# Output of a DFT surrogate for known or invented materials (not calculations)

With ML-r2SCAN+rVV10 with HSE06 band edges, we obtain for the Cd (0001)/BaF2 (110) interface an electron barrier of 3.46 eV.
With ML-r2SCAN+rVV10 with HSE06 band edges, we obtain for the TiN (001)/SrF2 (111) interface an electron barrier of 1.77 eV.
With ML-r2SCAN+rVV10 with HSE06 band edges, we obtain for the Nb (110)/K-terminated KMgF3 (001) interface an electron barrier of 3.12 eV.
With ML-r2SCAN+rVV10 with HSE06 band edges, we obtain for the CuAu (101)/Sr-terminated SrZrO3 (101) interface an electron barrier of 2.33 eV.
Calculations on the Ga (010)/Al-terminated LiAlO2 (101) interface with ML-r2SCAN+rVV10 with HSE06 band edges yield an electron barrier of 2.86 eV.
Calculations on the Fe (110)/β-gallia-structured Ga2O3 (100) interface with ML-r2SCAN+rVV10 with HSE06 band edges yield an electron barrier of 0.34 eV.
Calculations on the Cr (110)/HfGeO4 (112) interface with ML-r2SCAN+rVV10 with HSE06 band edges yield an electron barrier of 2.24 eV.
With ML-r2SCAN+rVV10 with HSE06 band edges, we obtain for the Rh (111)/BaO (001) interface an electron barrier of 1.74 eV.
With ML-r2SCAN+rVV10 with HSE06 band edges, we obtain for CuPd(110) on LiCl(001) (rock salt structure) an electron barrier of 4.14 eV.
Calculations on the Cu3Au (111)/CaTiO3 (001) interface with ML-r2SCAN+rVV10 with HSE06 band edges yield an electron barrier of 0.36 eV.
With ML-r2SCAN+rVV10 with HSE06 band edges, we obtain for the TiN (001)/SnO2 (100) interface an electron barrier of -0.66 eV.
Calculations on the Li (110)/BaO (001) interface with ML-r2SCAN+rVV10 with HSE06 band edges yield an electron barrier of 0.25 eV.
With ML-r2SCAN+rVV10 with HSE06 band edges, we obtain for the TiAl (101)/Li2O (111) interface an electron barrier of 4.85 eV.
Calculations on the Y (0001)/BaO (110) interface with ML-r2SCAN+rVV10 with HSE06 band edges yield an electron barrier of -0.14 eV.
Calculations on the Al (001)/KTaO3 (110) interface with ML-r2SCAN+rVV10 with HSE06 band edges yield an electron barrier of -0.55 eV.
With ML-r2SCAN+rVV10 with HSE06 band edges, we obtain for Pt3Sn(111) on KBr(001) (rock salt structure) an electron barrier of 3.01 eV.
With ML-r2SCAN+rVV10 with HSE06 band edges, we obtain for the TiAl (101)/MgF2 (110) interface an electron barrier of 2.45 eV.
Calculations on the Sn (100)/CaZrO3 (001) interface with ML-r2SCAN+rVV10 with HSE06 band edges yield an electron barrier of 1.69 eV.
Calculations on the TiAl (101)/ZnGa2O4 (001) interface with ML-r2SCAN+rVV10 with HSE06 band edges yield an electron barrier of 0.27 eV.
With ML-r2SCAN+rVV10 with HSE06 band edges, we obtain for the Ta (110)/YF3 (111) interface an electron barrier of 3.50 eV.
With ML-r2SCAN+rVV10 with HSE06 band edges, we obtain for the Na (110)/Li3PO4 (010) interface an electron barrier of 2.73 eV.
With ML-r2SCAN+rVV10 with HSE06 band edges, we obtain for the Pb (111)/CaMoO4 (001) interface an electron barrier of 0.51 eV.
With ML-r2SCAN+rVV10 with HSE06 band edges, we obtain for the V (110)/LiNbO3 (11−20) interface an electron barrier of 0.71 eV.
Calculations on the W (110)/KCl (110) interface with ML-r2SCAN+rVV10 with HSE06 band edges yield an electron barrier of 2.09 eV.
Calculations on Sn(100) on La2SiO5(−101) (X1 oxyorthosilicate structure) with ML-r2SCAN+rVV10 with HSE06 band edges yield an electron barrier of 2.78 eV.
Calculations on the Al (111)/LaAlO3 (10−10) interface with ML-r2SCAN+rVV10 with HSE06 band edges yield an electron barrier of 1.26 eV.
Calculations on the In (101)/YPO4 (100) interface with ML-r2SCAN+rVV10 with HSE06 band edges yield an electron barrier of 3.18 eV.
Calculations on the In (101)/Al-terminated LiAlO2 (101) interface with ML-r2SCAN+rVV10 with HSE06 band edges yield an electron barrier of 2.76 eV.
Calculations on the Pb (111)/LiYF4 (112) interface with ML-r2SCAN+rVV10 with HSE06 band edges yield an electron barrier of 3.74 eV.
Calculations on CuAu(101) on LiTaO3(11−20) (lithium niobate structure) with ML-r2SCAN+rVV10 with HSE06 band edges yield an electron barrier of 1.50 eV.
Calculations on the Cr (110)/SnO2 (100) interface with ML-r2SCAN+rVV10 with HSE06 band edges yield an electron barrier of -0.54 eV.
With ML-r2SCAN+rVV10 with HSE06 band edges, we obtain for the Al (001)/ZnTiO3 (0001) interface an electron barrier of 0.94 eV.